* Hf4MgO8 [F-43m]: ML-r²SCAN+U energy of formation -3.39 eV per atom
* GaNi2Pd [Fm-3m], (110)-oriented surface: ML-RPBE adsorption energy of Cl by RPBE -0.93 eV
* Sc2SeS2 [C2/c], (11-2)-oriented surface, from the bulk band edges: ML-r2SCAN ionization potential 5.78 eV
* TiGeN [P2_1/m]: ML-r2SCAN shear modulus 74 GPa
* Bi2Au2Hf3 [Cmmm], (021)-oriented surface: ML-r²SCAN+rVV10 surface energy 0.95 J/m²
* orthorhombic KAuO2(010)/monoclinic Gd3BiO3(100): ML-r²SCAN+rVV10 with HSE06 band edges (remark: 4f levels left out) valence offset (film less substrate) -2.93 eV
* Al0.25Ga0.75P/Al0.125Ga0.875P on Al0.375Ga0.625P(110): ML-HSE06 + SOC (remark: this method failed a lab check) hole barrier from the first layer into the second -0.08 eV
* amorphous Ti52B32Al16: ML-r2SCAN (remark: a learned potential made the glass) density 4.14 g/cm³